Output of a DFT surrogate for possibly hypothetical materials (not first-principles results):

## Al2MnO6 [P42/mnm, tetragonal], (110) surface
an ML model of the study of adsorption in HSE06 (starting from r²SCAN's structures) results
CO adsorption energy (HSE06): -1.1 eV

## AlIr3 [Fm-3m, cubic], (110) surface
ML-RPBE results
*HCOO adsorption energy ΔE from RPBE: -1.1 eV